## ZrO2 covered by crystalline Nb3HfN4, interfacial oxygen 2 nm⁻²
ML-r²SCAN results
remark: a learned potential made the glass; this method failed a lab check
effective metal work function: 4.12 eV

## HfO2 covered by MoRu, interfacial oxygen 4.5 nm⁻²
ML-r²SCAN results
remark: a learned potential made the glass; this method failed a lab check
effective metal work function: 4.56 eV

## crystalline Re3Y on amorphous HfO2 with 2 O/nm² between them
ML-r²SCAN results
remark: a learned potential made the glass; this method failed a lab check
effective metal work function: 3.69 eV

## HfO2 covered by largely disordered BeW
ML-r²SCAN results
remark: a learned potential made the glass; this method failed a lab check
effective metal work function: 3.88 eV

## Al2O3 covered by Sb3Os
ML-r²SCAN results
remark: a learned potential made the glass; this method failed a lab check
effective metal work function: 4.73 eV

## ZrO2 covered by crystalline NbZrC2, interfacial oxygen 7 nm⁻²
ML-r²SCAN results
remark: a learned potential made the glass; this method failed a lab check
effective metal work function: 3.71 eV

## HfSiO4 covered by Nb3W
ML-r²SCAN results
remark: a learned potential made the glass; this method failed a lab check
effective metal work function: 4.09 eV

## W3Cr on amorphous ZrO2
ML-r²SCAN results
remark: a learned potential made the glass; this method failed a lab check
effective metal work function: 4.04 eV